Machine-learning estimates, not calculations

Crystal, Theory, Remark, Work of separation per unit area [J m-2]
Ti₃Al(0001)/Sr₃V₂O₈(0001) junction, ML-predicted r2SCAN+rVV10, this method failed a lab check: work of separation, 1.4
I-43d Sc4C3(110) on Pm-3m BaZrO3(110), ML-predicted r2SCAN+rVV10, -, 1.9
LiZnP(110)/VFeSb(100) junction, ML-predicted r2SCAN+rVV10, -, 1.6
Fe₄N(100)/CaF₂(110) junction, ML-predicted r2SCAN+rVV10, this method failed a lab check: work of separation, 1